The following values are all machine-learning estimates of the named functional's results, rather than calculations or measurements. Some random noise has been added.

Within ML-estimated r2SCAN, the segregation energy (minimum dopant energy over interface sites minus its energy within the semiconductor) for the Fe interstitial at the boundary between Si(110) and a film of Sr5Ge3 (remark: an idealized interface) comes to about -1.2 eV.
Q: What is the ML-estimated r2SCAN dopant segregation energy (positive if the dopant prefers the semiconductor interior to every interface site) for an interstitial Zr atom where VN meets Si(110) (remark: an idealized interface)? A: -2.2 eV.
Property: interfacial segregation energy; system: substitutional Bi on the Si site at the junction of TiAl2 and Si(001) (remark: an idealized interface); ML-estimated r2SCAN value: -0.2 eV.
The short answer is that the ML-estimated r2SCAN interfacial segregation energy for the CaSi (CrB type)/SiGe(001) interface with the C interstitial (remark: an idealized interface) is -2.0 eV.
Q: What is the ML-estimated r2SCAN solute segregation energy (energy with the dopant at its preferred interface site less that with it in the semiconductor) for the In_Si substitutional defect at the buried interface of VSi2-covered SiGe(001) (remark: an idealized interface)? A: -0.34 eV.
Based on ML-estimated r2SCAN, the bulk-to-interface segregation energy for the Bi-on-Si substitution at the Si(001) face beneath a layer of VGe2 (CrSi2 type) (remark: an idealized interface) is estimated at -1.3 eV.
ML-estimated r2SCAN predicts the best-site segregation energy (interface minus semiconductor interior) for BaGe on Si(111) with an extra Ru atom between lattice sites at the interface (remark: an idealized interface) to be about -1.4 eV.
Using ML-estimated r2SCAN, we find that the minimum segregation energy (interface minus semiconductor interior, at the most favourable site) for Sn substituting for Si located at the SiGe(110)/HfSi boundary (remark: an idealized interface) is -0.8 eV.
The ML-estimated r2SCAN functional places the segregation energy (dopant energy at the best interface site minus that inside the semiconductor) for an extra Co atom between lattice sites at the boundary between Si(111) and a film of Er5Si3 (Mn5Si3 type) (remark: an idealized interface) at -2.6 eV.
Turning to an interface between HfSi2 and Ge(001) containing Sn on the Ge sublattice (remark: an idealized interface), the ML-estimated r2SCAN energy of segregation (dopant at the optimal interface site minus dopant in the semiconductor) amounts to about -0.1 eV.
For the W/SiGe(001) interface with the Sc_i defect (remark: an idealized interface), we find the ML-estimated r2SCAN segregation energy (energy change on moving the dopant from inside the semiconductor to its most stable interface site) to be -2.6 eV.
We report the ML-estimated r2SCAN dopant segregation energy (positive if the dopant prefers the semiconductor interior to every interface site) for the C interstitial at the interface of Si(111) with an overlayer of Pt2Ga3 (remark: an idealized interface) as about -0.8 eV.
